Predictions of a model fitted to DFT for possibly hypothetical materials (not calculations):

When amorphous Si55Se31Te14 is calculated with ML-r2SCAN meta-GGA (remark: a learned potential made the glass), the static k value is 9.6.
When amorphous As30Se57Ga13 is calculated with ML-r2SCAN+rVV10 (remark: a learned potential made the glass), the ρ is 4.53 g/cm^3.
When DyAu₃O₆ (space group C2/m, #12) is calculated with ML-r2SCAN meta-GGA, the effective mass (holes) is 2.04 m_e.
We ran ML-r2SCAN+rVV10 on P6̄2m Pt₂Ge(112̄1) on Pnma GdGaO₃(110) (remark: this method failed a lab check) and found that its work of separation (WoS) is 1.41 J/m2.
We ran ML-r2SCAN meta-GGA on the (310) surface of NaRh2Zn4 (space group P42/mnm) and found that its work function φ is 3.84 eV.
We ran ML-r2SCAN meta-GGA on a neutral O vacancy in Pb₂IrO₆ (space group Pnnm, #58) (O-rich chemical potentials) and found that its energy of formation is 1.43 eV.
When glassy Zr₀.₈₆Ti₀.₁₁Hf₀.₀₃O₂ is calculated with ML-r2SCAN+rVV10 (remark: a learned potential made the glass), the ρ is 5.50 g/cm^3.
When glassy In₀.₆₁Ge₀.₂₄Al₀.₁Sn₀.₀₅O₁.₆₄₅ is calculated with ML-r2SCAN+rVV10 (remark: a learned potential made the glass), the ρ is 5.99 g/cm^3.
We ran ML-RPBE on Nb₃Pt (321) (space group Pm3̄n, #223) and found that its ΔE_COOH* (RPBE) is -1.99 eV.
We ran ML-DFT (PBEsol) on Pt₄Si₃As (101̄) (space group P2₁, #4) and found that its work function φ is 4.88 eV.
We ran ML-r2SCAN+rVV10 on Fm3̄m YSb(100) on I4̄2d ZnGeP₂(110) (remark: this method failed a lab check) and found that its work of separation (WoS) is 0.72 J/m2.
We ran ML-r2SCAN+rVV10 on ML SnSe in contact with Mo(111) and found that its rigid work of separation is 3.84 J/m2.
We ran ML-r2SCAN with HSE06 band edges on a Co-for-Mg substitution in MgGeAsP (space group Cc, #9) (optimal growth conditions for forming the defect) (remark: further charges may be stable) and found that its midgap formation energy is 1.64 eV.
We ran ML-r2SCAN+rVV10 with HSE06 band edges on the Pb(001)–KTaO₃(110) interface and found that its n-type SBH is -0.48 eV.
When Ba₃CeZn₄Fe₄ (space group P4̄m2, #115) is calculated with ML-r2SCAN+rVV10, the estimated band gap is 0.00 eV.
When Mg on In's site in InP (space group F-43m) is calculated with ML-DD-RSH-CAM (remark: further charges may be stable), the (0/-1) CTL above the VBM is 0.02 eV.
We ran ML-r2SCAN+rVV10 on glassy C₀.₅Te₀.₃₅Se₀.₁₅ (remark: a learned potential made the glass) and found that its E is 32.7 GPa.
When F on Te's site in InSiTe3 (space group C2/m) is calculated with ML-r2SCAN+rVV10 with HSE06 band edges (remark: further charges may be stable), the (+1/0) CTL above the VBM is 1.01 eV.
When I-42d CuGaS2(110) on Pca21 ZrO2(110), fit 2 is calculated with ML-r2SCAN+rVV10 (remark: this method failed a lab check), the work of separation (WoS) is 1.34 J/m2.
We ran ML-r2SCAN+rVV10 on SrTbBi₂S₆ (011) (space group P2₁/c, #14) (from the bulk band edges) (remark: 4f levels left out) and found that its ionization potential (IP) is 5.11 eV.
When glassy La₀.₄₂Ti₀.₃₂Mg₀.₂₆O₁.₅₃ is calculated with ML-r2SCAN meta-GGA (remark: a learned potential made the glass), the static k value is 21.4.
We ran ML-r2SCAN meta-GGA on a neutral Zr vacancy in Zr₄In₂N (space group I4₁/amd, #141) (Zr-rich chemical potentials) and found that its energy of formation is 1.74 eV.
When the interface between Pt₂Si and β-Ga₂O₃(100) is calculated with ML-r2SCAN with HSE06 band edges (remark: this method failed a lab check), the n-type SBH is 0.61 eV.
We ran ML-r2SCAN meta-GGA on Ca2Ru5Ga9 (space group I4/mmm) and found that its estimated band gap is 0.00 eV.